Values estimated by a neural network for real and hypothetical materials:

ML-r2SCAN+rVV10 with HSE06 band edges run on hexagonal NbN (10-10)/WS2 (0001) interface (remark: this method failed a lab check) finished: electron barrier = 1.44 eV
ML-r2SCAN+rVV10 run on Re (10-10) contact to single-layer SnS finished: unrelaxed work of separation = 3.11 J/m²
ML-r2SCAN+rVV10 run on NbNi3Se4 in P-43m, (100) facet finished: surface energy = 0.52 J/m2
ML-r2SCAN meta-GGA run on CsIrGe in P4/nmm finished: bulk modulus = 21.7 GPa